Estimated by a model fitted to DFT

compound, functional, remark, work of separation [J m⁻²]
YSi(010) (CrB type)/Sr(111) interface, ML-r²SCAN+rVV10, "this method has passed no lab check, and failed one on pairs that react", 1.15
Pm-3m FeCo(110) on top of Cmcm YSi(111), ML-r²SCAN+rVV10, -, 2.99